Machine-learning estimates, not calculations

{"formula": "fluorite-type nickel disilicide", "sg": "Fm-3m", "case": "vacancy-assisted diffusion of substitutional titanium on silicon sites", "xc": "ML-estimated r2SCAN", "migration barrier [eV]": 1.81}
{"formula": "monoclinic ZrO2", "sg": "P21/c", "case": "Al on Zr's site next to Se on O's site", "xc": "ML-predicted HSE06", "remark": "shallow levels aren't counted", "transition level above valence band (+1/-1) [eV]": 2.08}
{"formula": "GaP", "sg": "F-43m", "case": "Mo migration by the vacancy mechanism, zinc-blende, on Ga's site, paired with a vacancy of Ga, charge 0", "xc": "ML-estimated r2SCAN", "migration barrier [eV]": 2.29}
{"formula": "hexagonal La2O3", "sg": "P-3m1", "case": "Li on La's site next to S on O's site", "xc": "ML-estimated HSE06", "binding energy (positive if they attract) (Li_La(0) + S_O(+6) → Li_La–S_O(+6)) [eV]": 3.77}
{"formula": "GaSb (gallium antimonide)", "case": "Cu_i-F_Sb pair", "xc": "surrogate HSE06", "binding energy (positive if they attract) (F_Sb(-2) + Cu_i(+1) → F_Sb–Cu_i(-1)) [eV]": 1.11}
{"formula": "ordered crystalline IGZO", "sg": "P2/m", "case": "Ar_i diffusion, net charge 0", "xc": "surrogate r2SCAN", "migration barrier [eV]": 1.02}
{"formula": "bulk 2H-molybdenum(IV) sulfide", "sg": "P6_3/mmc", "case": "W_i diffusion, singly positive", "xc": "ML-predicted r2SCAN", "migration barrier [eV]": 1.28}
{"formula": "AlAs", "sg": "F-43m", "case": "Sn migration by the interstitial mechanism, zinc-blende, charge +4", "xc": "ML-predicted r2SCAN", "migration barrier [eV]": 2.25}
{"formula": "monoclinic HfO2", "sg": "P21/c", "case": "Ti on Hf's site next to interstitial Cr", "xc": "ML-HSE06", "remark": "shallow levels aren't counted", "transition level below conduction band (+3/+2) [eV]": 3.61}
{"formula": "rhombohedral yttrium oxyfluoride", "sg": "R-3m", "case": "Br_i diffusion, singly negative", "xc": "ML-predicted HSE06", "migration barrier [eV]": 1.48}
{"formula": "3C-silicon carbide", "case": "Co_i-P_Si pair", "xc": "ML-HSE06", "binding energy (positive if they attract) (P_Si(+1) + Co_i(+2) → P_Si–Co_i(+3)) [eV]": -1.18}
{"formula": "tetragonal strontium titanium oxide", "sg": "I4/mcm", "case": "W_i diffusion, net charge +4", "xc": "surrogate r2SCAN", "migration barrier [eV]": 2.76}
{"formula": "GaN (gallium(III) nitride)", "case": "Fe_i-B_Ga pair", "xc": "estimated HSE06", "binding energy (positive if they attract) (B_Ga(0) + Fe_i(+1) → B_Ga–Fe_i(+1)) [eV]": 0.83}
{"formula": "cuprite dicopper oxide", "sg": "Pn-3m", "case": "In_i diffusion, triply positive", "xc": "ML-predicted r2SCAN", "migration barrier [eV]": 0.59}
{"formula": "Si3N4", "sg": "P63/m", "case": "Hf migration by the interstitial mechanism, β-phase, charge +4", "xc": "ML-estimated HSE06", "migration barrier [eV]": 0.69}
{"formula": "tetragonal rutile stannic oxide", "case": "Cl_i-Sr_Sn pair", "xc": "surrogate HSE06", "remark": "shallow levels aren't counted", "transition level below conduction band (0/-1) [eV]": 1.57}
{"formula": "Si (silicon)", "case": "Li_i-Cr_i pair", "xc": "surrogate HSE06", "binding energy (positive if they attract) (Cr_i(+1) + Li_i(+1) → Cr_i–Li_i(+2)) [eV]": -0.17}
{"formula": "alpha-quartz silicon dioxide", "sg": "P3_221", "case": "Cr_i-V_O pair", "xc": "surrogate HSE06", "binding energy (positive if they attract) (v_O(0) + Cr_i(-1) → v_O–Cr_i(-1)) [eV]": 1.37}
{"formula": "bulk 2H-tungsten diselenide", "sg": "P6_3/mmc", "case": "Mo_i diffusion, singly positive", "xc": "ML-r2SCAN", "migration barrier [eV]": 1.48}
{"formula": "diamond (carbon)", "case": "Cu_i-C_i pair", "xc": "ML-predicted HSE06", "binding energy (positive if they attract) (between neutral defects) [eV]": 3.78}
{"formula": "ZnO (zinc(II) oxide)", "case": "Li_i-O_Zn pair", "xc": "ML-HSE06", "binding energy (positive if they attract) (O_Zn(+1) + Li_i(+1) → O_Zn–Li_i(+2)) [eV]": 0.34}
{"formula": "ceria (CeO2)", "sg": "Fm-3m", "case": "Li on Ce's site next to Na on Ce's site", "xc": "ML-HSE06", "remark": "shallow levels aren't counted", "transition level above valence band (-5/-6) [eV]": 2.1}
{"formula": "rhombohedral perovskite lanthanum aluminum oxide", "case": "Sn_La-Be_Al pair", "xc": "ML-HSE06", "binding energy (positive if they attract) (Be_Al(0) + Sn_La(+1) → Be_Al–Sn_La(+1)) [eV]": 0.33}
{"formula": "bixbyite scandium(III) oxide", "sg": "Ia-3", "case": "Co_i diffusion, singly positive", "xc": "ML-predicted r2SCAN", "migration barrier [eV]": 1.37}